crystal & space group & case & theory & remark & result \\
\hline
Ru2B3–GaP (100) interface & - & - & ML-r2SCAN with HSE06 band edges & this method failed a lab check & barrier height Φ_Bn 1.17 eV \\
GaIn3LiP3STe & Imm2 & - & ML-r2SCAN+rVV10 & without LO-TO splitting & highest phonon wavenumber at q = 0 (without LO–TO splitting) 412 cm^-1 \\
LaCu3(CN)6·3H2O & P63/mcm & - & ML-HSE06 & - & predicted E_gap 3.19 eV \\
a-Ge0.8Y0.2O1.9 in contact with InP & - & - & ML-r2SCAN with hybrid band edges & a learned potential made the glass; this method failed a lab check & CBO (barrier for electrons) 1.52 eV \\
TaNi2 (001) on a WC (10-10) substrate & - & - & ML-r2SCAN+rVV10 & this method failed a lab check & work of separation 5.30 J/m^2 \\
Ba2Ga2Ge6N12Zn & Cmc21 & T/K = 300 & ML-r2SCAN & - & isotopically pure lattice thermal conductivity 8.8 W/mK \\
amorphous Si53Ti20La20Ca7 oxide & - & - & ML-r2SCAN & a learned potential made the glass & dielectric constant κ (static) 11.1 \\
AgO4SmTi & P-421m & - & ML-r2SCAN & without LO-TO splitting & highest phonon wavenumber at q = 0 (without LO–TO splitting) 775 cm^-1 \\